FeIrZnSn [F-43m] / ML-HSE06 / estimated band gap Eg 0.00 eV
Rh12Ir3Pt [P3m1] / ML-HSE06 / estimated band gap Eg 0.00 eV
RbBaSrBTi4O12 [P2/c] / ML-HSE06 / estimated band gap Eg 4.47 eV
Ba4CuSb3O12 [Im-3m] / ML-HSE06 / estimated band gap Eg 0.06 eV
Ti2Ni3Bi3 [P4/mmm] / ML-GW (G0W0@HSE06) / estimated band gap Eg 0.22 eV
Bi2TeO6 [Amm2] / ML-HSE06 / estimated band gap Eg 3.37 eV
Ca2La2AgP2Au [P21/c] / ML-HSE06 / estimated band gap Eg 0.00 eV
AgV2F12 [P-1] / ML-HSE06 / estimated band gap Eg 2.92 eV
CsGa(MoO4)2 [C2/m] / ML-HSE06 / estimated band gap Eg 5.45 eV
Sr2PdAgN [P4/mmm] / ML-HSE06 / estimated band gap Eg 0.00 eV
C4H12O3P2 [C2/c] / ML-HSE06 / estimated band gap Eg 7.40 eV
RbY6NaGe6Si2 [Pa-3] / ML-HSEsol / estimated band gap Eg 0.03 eV